Estimated by a model fitted to DFT

zinc-blende ZnTe, hafnium at a zinc site next to the tellurium vacancy by estimated HSE06 => association energy for Hf_Zn(0) + v_Te(0) → Hf_Zn–v_Te(0) 0.67 eV
β-Ga2O3, nearest-neighbour pair of Ge on the Ga sublattice and W at a site normally held by Ga by surrogate HSE06 => binding energy (positive if they attract) (between neutral defects) -0.05 eV
α-quartz GeO2, In on Ge's site next to Li on Ge's site by ML-estimated HSE06 => binding energy (positive if they attract) (between neutral defects) 2.18 eV
hafnon, HfSiO4, Zn atom occupying a Hf site beside C in place of one O atom by ML-estimated HSE06 => defect-pair binding energy for C_O(0) + Zn_Hf(-2) → C_O–Zn_Hf(-2) 0.61 eV
α-quartz SiO2 (P3221), substitutional Ca on the Si sublattice next to a Cu atom at an interstitial site by ML-estimated HSE06 => binding energy of the pair in charge state 0 2.72 eV
monoclinic HfO2, Cu replacing a Hf atom next to Ti in place of one Hf atom by estimated HSE06 => energy gain upon Cu_Hf(+1) + Ti_Hf(0) → Cu_Hf–Ti_Hf(+1) 0.29 eV
zinc-blende CdTe (F-43m), Mg at a site normally held by Cd as a nearest neighbour of one Al atom in place of a host Cd atom by ML-predicted HSE06 => neutral complex dissociation energy 0.06 eV
crystalline InGaZnO4, with Ga and Zn ordered in rows, beryllium at an indium site paired with zirconium on the indium site by ML-predicted HSE06 => association energy for Be_In(+1) + Zr_In(+1) → Be_In–Zr_In(+2) -0.05 eV
wurtzite AlN (P63mc), Mn on Al's site next to Sn on Al's site by ML-estimated HSE06 => binding energy of the complex formed via Mn_Al(0) + Sn_Al(+1) → Mn_Al–Sn_Al(+1) 0.09 eV
hexagonal La2O3, nearest-neighbour configuration of one Cu atom in an interstitial position and F on the O sublattice by estimated HSE06 => neutral complex dissociation energy 1.12 eV
theta-Al2O3, Si on Al's site next to interstitial Cl by ML-estimated HSE06 => fixed-charge binding energy (q = +1) 0.2 eV
diamond cubic Si (Fd-3m), N at a Si site beside Ag on the Si site by ML-estimated HSE06 => binding energy at E_F = the conduction band's bottom 1.75 eV
wurtzite GaN (P63mc), H_i interstitial next to a Mn interstitial by ML-HSE06 => pair binding energy at total charge +3 -0.62 eV
bixbyite In2O3, V_In defect directly beside substitutional Se on the O site by ML-HSE06 => complex binding energy with E_F at the conduction band's bottom 2.2 eV
rutile (TiO2), Ga_Ti-Y_Ti pair by ML-predicted HSE06 => neutral-state association energy 0.61 eV
bulk 2H-MoS2, substitutional W on the Mo sublattice next to Y at a Mo site by ML-HSE06 => binding energy of the -1 complex -0.04 eV
zinc-blende GaAs (F-43m), interstitial K atom adjacent to substitutional Zn on the Ga site by ML-predicted HSE06 => charge-conserving binding energy for Zn_Ga(-1) + K_i(+1) → Zn_Ga–K_i(0) 0.42 eV
β-Si3N4, lithium in place of one silicon atom paired with a chromium atom at an interstitial site by ML-HSE06 => binding energy for all-neutral constituents 6.64 eV
diamond, B on C's site next to interstitial N by estimated HSE06 => binding energy (attraction positive) for B_C(-1) + N_i(0) → B_C–N_i(-1) 0.28 eV
cuprite Cu2O, substitutional Ga on the O site directly beside a single Cu vacancy by estimated HSE06 => binding energy in the neutral charge state 4.03 eV
cubic Y2O3 (Ia-3), complex of carbon in place of one oxygen atom and tin on the yttrium site by ML-estimated HSE06 => energy gain upon C_O(0) + Sn_Y(+1) → C_O–Sn_Y(+1) 1.75 eV
wurtzite ZnO (P63mc), Ga on Zn's site next to interstitial Cr by estimated HSE06 => pair binding energy for a Fermi level at mid-gap -0.76 eV
zinc-blende ZnS, 1NN complex of the Ag-on-Zn substitution with the Cu interstitial by ML-estimated HSE06 => binding energy associated with Ag_Zn(0) + Cu_i(+1) → Ag_Zn–Cu_i(+1) 0.87 eV
monoclinic ZrO2, Li in place of one Zr atom next to an Y_Zr substitution by ML-HSE06 => binding energy (positive if they attract) (Fermi level at the host's own trapped hole's level) 0.53 eV